Properties predicted by machine learning for known or invented materials

Within ML-r2SCAN, amorphous Zr51La17Ta22Mg10 alloy (remark: a learned potential made the glass) is found to have a density (d) of 7.70 g cm⁻³.
Within ML-r2SCAN+rVV10, amorphous Si93Ca7 oxide (remark: a learned potential made the glass) is found to have a density (d) of 2.29 g cm⁻³.
Within ML-r2SCAN+rVV10, amorphous Sb66As10Te24 (remark: a learned potential made the glass) is found to have a density (d) of 6.05 g cm⁻³.
amorphous 54.2In2O3-32.7Al2O3-13.1SnO2 (mol%) was studied in ML-r2SCAN+rVV10 (remark: a learned potential made the glass), where its density (d) equals 5.74 g cm⁻³.